CaAg₅In [I4̄m2, No. 119]
functional: ML-r2SCAN
interband imaginary permittivity ε″ at 1 eV: 43.9

CoTiC₂ [P4/mmm, No. 123]
functional: ML-r2SCAN
C12: 178 GPa

Au6AlGe2 [C2/m]
functional: ML-r2SCAN
ε_2 at 633 nm: 21.9

Sr5Ti4AlInFe5Ag4 [C2]
functional: ML-r2SCAN
negative of the ratio of the real to the imaginary part of the permittivity at 633 nm: 0.12